Estimated by a model fitted to DFT

{"formula": "P63/mmc Ti2GaC(10-10)/P63/mmc Ti(10-10) stack", "xc": "estimated r2SCAN+rVV10", "work of separation (WoS) [J/m²]": 3.55}
{"formula": "I41md NbAs(001)/Pnnm FeP2(010) stack", "xc": "estimated r2SCAN+rVV10", "remark": "this method failed a lab check: work of separation", "work of separation (WoS) [J/m²]": 4.11}
{"formula": "P63/mmc Ti(0001) on Fd-3m ZrMo2(111)", "xc": "estimated r2SCAN+rVV10", "work of separation (WoS) [J/m²]": 5.28}
{"formula": "Pnma TiB(001)/R3c BaB2O4(11-20) stack", "xc": "estimated r2SCAN+rVV10", "remark": "this method failed a lab check: work of separation", "work of separation (WoS) [J/m²]": 1.59}
{"formula": "Fm-3m TaC(100) on P4/nmm TaMoN(001)", "xc": "estimated r2SCAN+rVV10", "work of separation (WoS) [J/m²]": 3.49}
{"formula": "P-4m2 InGaAs2(100) [zincblende (110)] on Pnma SnSe(100)", "xc": "estimated r2SCAN+rVV10", "work of separation (WoS) [J/m²]": 0.38}
{"formula": "Fm-3m Pd(111) on I4/mmm TaNi2(110)", "xc": "estimated r2SCAN+rVV10", "work of separation (WoS) [J/m²]": 4.86}
{"formula": "P63/mmc CrSb(0001)/Fm-3m TbTe(100) stack", "xc": "estimated r2SCAN+rVV10", "work of separation (WoS) [J/m²]": 1.48}
{"formula": "Pm-3m RuAl(110)/P63/mmc Ru(10-10) stack", "xc": "estimated r2SCAN+rVV10", "work of separation (WoS) [J/m²]": 4.84}
{"formula": "Fm-3m Ir(111) on Pm-3m FeNi3(110)", "xc": "estimated r2SCAN+rVV10", "work of separation (WoS) [J/m²]": 4.68}
{"formula": "P63mc Ru7B3(10-10)/Im-3m W(111) stack", "xc": "estimated r2SCAN+rVV10", "work of separation (WoS) [J/m²]": 6.04}
{"formula": "Pm-3m YB6(111)/P63/mmc Zr3Al3C5(0001) stack", "xc": "estimated r2SCAN+rVV10", "work of separation (WoS) [J/m²]": 2.16}